In2Bi4Pd7Au7 (space group C2/m) by ML-r2SCAN meta-GGA → solar-weighted absorptance of an optically thick sample 32.7 %